Estimates, from a fitted model

Each compound, then its ML-estimated energy gap [electron volts]
SrCu2Se4, 0.69
RbYGeSe4, 2.23
AgAlSe0.1S1.9, 3.21
FeHo(SO3)3, 3.25
BaYb2O4 (space group Pnma), 4.38
CaZrO0.29S2.71 (space group Pnma), 2.28
RbErZnSe3, 2.54
Ag2CaGeS4, 1.92
EuCu1.6Ag0.4SnSe4, 1.53
GaP0.96N0.04, 2.11
CaCu2.25Ni0.75Ti4O12, 1.67
TlGa4N5, 2.03
NaLa0.3Nd0.7P4O12 (space group P2_1/c, No. 14), 7.48
CaSiP2, 2.06
KFe0.6Ga2.4O5, 3.06
Sr0.04Eu1.96MnGe2S6O (space group P-421m), 2.35
NbNa3S4, 2.97
Mg0.15Mn0.85SiN2, 3.74
NaCl0.8Br0.2, 7.72
Sr0.06Ba0.94Ag2GeSe4, 1.52
CaMn4In6O14, 2.77
GdBi2I0.25Br0.75O4, 2.24
ZrSiSe1.6O2.4, 3.23
K2CdGe, 0.71